According to ML-r²SCAN+rVV10, WTaCsN4 (P-3, #147) has an average electron effective mass of 1.17 m0.

According to ML-r²SCAN+rVV10, a single silver impurity atom in C (carbon) (P6_3/mmc, #194) has a solution energy relative to the elemental solute of 7.61 eV.

At the ML-GGA-PBEsol level, a Co2Ti6MgSi3Sb2H4(131) slab (Cmcm, #63) shows a surface energy σ of 1.49 J/m2.

According to ML-r²SCAN+rVV10, Pb3Tl2Br8 (C2/m, #12) has a mh* of 1.26 m0.

According to ML-r²SCAN+rVV10 with HSE06 band edges, I-4 Cu2ZnGeTe4(001) on R-3m RbTmO2(0001) (remark: 4f levels left out) has a valence-band offset (film minus the substrate) of 0.26 eV.

According to ML-r²SCAN, TcAgO3 (F-43m, #216) has a predicted electronic band gap of 0.00 eV.

At the ML-HSE06+SOC level, the junction between InAs and MgS0.0625Se0.4375Te0.5 on GaSb(110) (remark: this method failed a lab check) shows a conduction-band offset (second layer minus the first layer) of 1.56 eV.

At the ML-r²SCAN+rVV10 with HSE06 band edges level, single-layer GaSe contacted by Ir(110) (remark: this method failed a lab check) shows an electron barrier height of 0.99 eV.

At the ML-r²SCAN level, the (011) surface of Pt2TlIn (C222) shows a surface energy σ of 0.85 J/m2.

At the ML-GGA-PBEsol level, a Mo2P3(101) slab (C2/m, #12) shows a surface energy σ of 1.52 J/m2.

According to ML-r²SCAN+rVV10 with HSE06 band edges, trigonal Er2O2Se(01-11) deposited on orthorhombic Ca2Si(001) (remark: 4f levels left out) has a valence-band offset (film minus the substrate) of -2.25 eV.

According to ML-r²SCAN, TaBaAsO6 (P-31c, #163) (remark: without LO-TO splitting) has a top zone-centre optical mode of 753 cm^-1.

According to ML-r²SCAN, CuGa2/Ge(111) has an interfacial energy of 0.60 J/m2.

According to ML-r²SCAN, Ga2Sc2PdNiTi2 (P-4m2, #115) has a heat of formation of -0.57 eV atom⁻¹.

According to ML-r²SCAN+rVV10, Tl4KCl5 (Immm, #71) has an average electron effective mass of 0.51 m0.

According to ML-r²SCAN+U, V3Ca5O12 (Pnma, #62) has a bulk modulus B of 86 GPa.